ML estimates for real and hypothetical materials

TlLa(CO3)2 (C2/c) / ML-DFT-HSE06 / predicted VBM–CBM gap: 5.82 eV
ScCu5Sb6Te12 (P-6) / ML-DFT-HSE06 / predicted VBM–CBM gap: 0.72 eV